Within ML-r2SCAN+rVV10, NdZn (110) [Pm-3m] deposited on BiO2 (001) [C2/c] (remark: this method failed a lab check) is found to have a work of separation of 4.50 J/m². FeNi3 (111) [Pm-3m] deposited on Nb3Au (111) [Pm-3n] was studied in ML-r2SCAN+rVV10 (remark: this method failed a lab check), where its work of separation equals 4.12 J/m². Within ML-r2SCAN+rVV10, R-3c RhF3(10-14) on Pm-3m BaZrO3(100), fit 3 (remark: this method failed a lab check) is found to have a work of separation of 2.14 J/m². Within ML-r2SCAN+rVV10, Cmcm LaRh(010) on F-43m HoAuSn(110) (remark: this method failed a lab check) is found to have a work of separation of 1.91 J/m². Within ML-r2SCAN+rVV10, LaAsTe (001) [Pnma] deposited on Rb2S (110) [Fm-3m] (remark: this method failed a lab check) is found to have a work of separation of 0.70 J/m². P4/mmm FeNi(001) on R-3m NaLuS2(10-14) was studied in ML-r2SCAN+rVV10 (remark: this method failed a lab check), where its work of separation equals 1.39 J/m². R-3m KLaTe2(10-14) on P4/mbm RbAlF4(001) was studied in ML-r2SCAN+rVV10 (remark: this method failed a lab check), where its work of separation equals 0.18 J/m². Within ML-r2SCAN+rVV10, Pm-3m HoHg(100) on Pnma SrHfO3(010) (remark: this method failed a lab check) is found to have a work of separation of 2.27 J/m². Within ML-r2SCAN+rVV10, Fm-3m BaO(100) on Fm-3m Ni(100) (remark: this method failed a lab check) is found to have a work of separation of 1.36 J/m². Within ML-r2SCAN+rVV10, HfSi (210) [Pnma] deposited on ScAl3 (100) [Pm-3m], fit 2 (remark: this method failed a lab check) is found to have a work of separation of 2.43 J/m². CoB (110) [Pnma] deposited on SrO (100) [Fm-3m] was studied in ML-r2SCAN+rVV10 (remark: this method failed a lab check), where its work of separation equals 1.45 J/m². Within ML-r2SCAN+rVV10, Sb (0001) [R-3m] deposited on Bi4Se3 (0001) [R-3m] (remark: this method failed a lab check) is found to have a work of separation of 0.38 J/m².